Surrogate-model predictions

When Fm-3m Th(111) on P63/mmc Ti3Al(10-10) is calculated with ML-estimated r2SCAN+rVV10, the interfacial work of separation is 2.8 J/m2.
When Pm-3m HoHg(111) on Pm-3m HoMg(100) is calculated with ML-estimated r2SCAN+rVV10, the interfacial work of separation is 2.3 J/m2.
We ran ML-estimated r2SCAN+rVV10 on hexagonal Ta3AlC2(0001) grown on rhombohedral MoB2(10-14) and found that its interfacial work of separation is 5.2 J/m2.
When orthorhombic SrSn(010) grown on chalcopyrite-type CuPN2(100) is calculated with ML-estimated r2SCAN+rVV10 (remark: this method failed a lab check: work of separation), the interfacial work of separation is 2.4 J/m2.
We ran ML-estimated r2SCAN+rVV10 on hexagonal Ru7B3(10-10) grown on hexagonal LiO(10-10) (remark: this method failed a lab check: work of separation) and found that its interfacial work of separation is 2.4 J/m2.
When orthorhombic Pt2Ge3(100) grown on orthorhombic TiGe2(111) is calculated with ML-estimated r2SCAN+rVV10, the interfacial work of separation is 2.3 J/m2.
We ran ML-estimated r2SCAN+rVV10 on hexagonal TaSi2(0001) grown on fcc Al(111) and found that its interfacial work of separation is 3.3 J/m2.
When cubic Ge(100) grown on scheelite-type SrZnF4(001) is calculated with ML-estimated r2SCAN+rVV10, the interfacial work of separation is 0.4 J/m2.
When P63/mmc Ti3AlC2(0001) on P21/m In6S7(100) is calculated with ML-estimated r2SCAN+rVV10 (remark: this method failed a lab check: work of separation), the interfacial work of separation is 3.2 J/m2.
We ran ML-estimated r2SCAN+rVV10 on fcc Pd(111) grown on rhombohedral RbTmS2(0001) (remark: this method failed a lab check: work of separation) and found that its interfacial work of separation is 0.5 J/m2.
When tetragonal CoSn2(101) grown on bcc W(110) is calculated with ML-estimated r2SCAN+rVV10, the interfacial work of separation is 3.5 J/m2.
When I41/amd Sn(100) on R-3m CaCN2(01-12) is calculated with ML-estimated r2SCAN+rVV10 (remark: this method failed a lab check: work of separation), the interfacial work of separation is 0.4 J/m2.
We ran ML-estimated r2SCAN+rVV10 on tetragonal Si3Ge(112) [diamond structure (110)] grown on tetragonal MgF2(100) and found that its interfacial work of separation is 0.4 J/m2.
When cubic Sr3SnO(110) grown on α-CdP2(100) is calculated with ML-estimated r2SCAN+rVV10 (remark: this method failed a lab check: work of separation), the interfacial work of separation is 1 J/m2.
We ran ML-estimated r2SCAN+rVV10 on Ag(111) bonded to ZrC(110) (remark: this method has passed no lab check, and failed one on pairs that react) and found that its interfacial work of separation is 2.6 J/m2.
We ran ML-estimated r2SCAN+rVV10 on L21 Co2FeAl(110) grown on cubic K2PtCl6(110) (remark: this method failed a lab check: work of separation) and found that its interfacial work of separation is 1.1 J/m2.